hafnium dinitrate oxide (10-14) in R-3 by ML-r²SCAN => ionization potential 8.10 eV
Li2BaW2O8 (100) in P21/c by ML-r²SCAN => ionization potential 7.20 eV
ZnGa2Cl4 (100) in P21/c by ML-r2SCAN+rVV10 => ionization potential 6.58 eV
CdGa4Sb4Se (0001) in R3m by ML-r2SCAN+rVV10 => ionization potential 4.69 eV
AgGa2VO6 (112) in C2/c by ML-r2SCAN+rVV10 => ionization potential 6.69 eV
Fr3Sc2Br9 (0001) in P-3m1 by ML-r²SCAN => ionization potential 6.54 eV
Mg3Ca7Cl20 (221) in P2/m by ML-r²SCAN => ionization potential 7.54 eV
uranyl sulphate (012) in P21/c by ML-r2SCAN+rVV10 => ionization potential 8.53 eV